Values estimated by a neural network for possibly hypothetical materials.

We ran ML-r²SCAN+rVV10 on the RuAl(110)–Li3PO4(010) interface (remark: this method failed a lab check) and found that its work of separation is 0.6 J/m².